Machine-learning estimates, not calculations

[ML-predicted r²SCAN] W, V(W)-mediated Ge(W) diffusion: migration barrier = 2.19 eV
[ML-HSE06] monoclinic HfO2 (P21/c), Sc on Hf's site next to interstitial N (remark: shallow levels aren't counted): (2+/+) defect level above the top of the valence band = 1.41 eV
[surrogate HSE06] Si, migration of the Ta interstitial, +2 charge state: migration barrier = 2.29 eV
[ML-HSE06] GaAs, defect pair of P at the Ga position and Te at the As position (remark: shallow levels aren't counted): (3+/+) defect level below the bottom of the conduction band = 1.27 eV
[estimated HSE06] 2H-WSe2, defect pair of K at the W position and O at the Se position (remark: shallow levels aren't counted): (2-/3-) defect level above the top of the valence band = 1.16 eV
[estimated r²SCAN] tetragonal ZrO2 (P4_2/nmc), migration of the Te interstitial, neutral: migration barrier = 1.24 eV
[ML-estimated HSE06] GaN, defect pair of C at the Ga position and Te at the N position: binding energy for C(Ga)⁺ + Te(N)⁺ → (C(Ga)-Te(N))²⁺ (> 0 is attractive) = 1.06 eV
[surrogate HSE06] cubic C (Fd-3m), defect pair of a substitutional As dopant and a substitutional Te dopant: binding energy for As(C)⁺ + Te(C)²⁺ → (As(C)-Te(C))³⁺ (> 0 is attractive) = -3.84 eV
[ML-estimated HSE06] α-quartz SiO2 (P3_221), defect pair of antisite O on the Si sublattice and an O monovacancy (remark: shallow levels aren't counted): (-/2-) defect level above the top of the valence band = 6.33 eV
[surrogate HSE06] rutile GeO2 (P42/mnm), Ga on Ge's site next to Lu on Ge's site (remark: shallow levels aren't counted): acceptor ionization energy (0/-) = 0.74 eV
[surrogate HSE06] ZnSe, defect pair of Mg at the Zn position and Y at the Zn position: binding energy for Fermi level in the middle of the gap (> 0 is attractive) = 0.05 eV
[ML-predicted HSE06] β-Si3N4, defect pair of Ga at the Si position and Ga at the Si position: binding energy for Ga(Si)⁻ + Ga(Si)⁰ → (Ga(Si)-Ga(Si))⁻ (> 0 is attractive) = 0.23 eV